Surrogate-model predictions

1. diamond cubic silicon, (Si$_{i}$ + Pd$_{Si}$) complex: estimated HSE06 (remark: shallow levels aren't counted) (2+/+) charge transition level above the VBM 0.15 eV
2. h-BN (P63/mmc), Zr on B's site next to interstitial H: ML-estimated HSE06 (remark: shallow levels aren't counted) (2+/0) charge transition level above the VBM 1.65 eV
3. baddeleyite-type hafnium oxide, (N$_{i}$ + N$_{i}$) complex: estimated HSE06 (remark: shallow levels aren't counted) (0/2−) charge transition level above the VBM 3.18 eV
4. HfZrO4 (Pc), W on Hf's site next to interstitial C, an ordered alloy: surrogate HSE06 (remark: shallow levels aren't counted) (4−/5−) charge transition level above the VBM 5.41 eV
5. hafnium silicate (HfSiO$_{4}$) (I4$_{1}$/amd, no. 141), (Sb$_{Hf}$ + Mn$_{Si}$) complex: ML-HSE06 (remark: shallow levels aren't counted) (−/3−) charge transition level above the VBM 5.01 eV
6. wurtzite gallium nitride (P6$_{3}$mc, no. 186), (V$_{Ga}$ + Cl$_{N}$) complex: estimated HSE06 (remark: shallow levels aren't counted) (0/−) charge transition level above the VBM 1.56 eV
7. 4H-silicon carbide (P6$_{3}$mc, no. 186), (Co$_{C}$ + Al$_{Si}$) complex: ML-predicted HSE06 (remark: shallow levels aren't counted) (+/0) charge transition level above the VBM 1.16 eV
8. β-silicon nitride, (Li$_{i}$ + P$_{Si}$) complex: surrogate HSE06 (remark: shallow levels aren't counted) (2+/0) charge transition level above the VBM 2.83 eV